Formula; Space group; Theory; Result
YAlAg2Sn2; P3m1; ML-r2SCAN; plasma frequency ω_p 2.73 eV
Y3Zr7Zn3Ag3W; Cmcm; ML-r2SCAN; plasma frequency ω_p 2.08 eV
Zr3RhPt2Zn2Al; Amm2; ML-r2SCAN; plasma frequency ω_p 3.48 eV
Sn5Hf4Te; Immm; ML-r²SCAN+rVV10; plasma frequency ω_p 3.77 eV
Mg4In2Al3; C2/m; ML-r2SCAN; plasma frequency ω_p 7.56 eV
Zr3NiAu2Ga3; P-62m; ML-r2SCAN; plasma frequency ω_p 2.27 eV
Sc2Ru; I4/mmm; ML-r2SCAN; plasma frequency ω_p 2.64 eV
Ga13Cu6Re3Rh11; C2/m; ML-r²SCAN, from the Fermi surface; mean plasma energy ħω_p 2.88 eV
Hf5Zr5As2Ru12; P4/mmm; ML-r2SCAN; plasma frequency ω_p 3.63 eV
Li2Nd2Ge3; Cmcm; ML-r2SCAN; plasma frequency ω_p 1.83 eV
Zr3MnCo7Ni; R3m; ML-r2SCAN; plasma frequency ω_p 2.45 eV
ZrCu8Al2; C2/m; ML-r2SCAN; plasma frequency ω_p 4.06 eV
Sm2AgPt4Ge3; P-4m2; ML-r2SCAN; plasma frequency ω_p 4.29 eV
Sn3IrSe8; R-3m; ML-r²SCAN+rVV10; plasma frequency ω_p 1.80 eV
Si11Hf9; P2/m; ML-r2SCAN; plasma frequency ω_p 3.04 eV
GaPd2P4; I4/mmm; ML-r2SCAN; plasma frequency ω_p 4.11 eV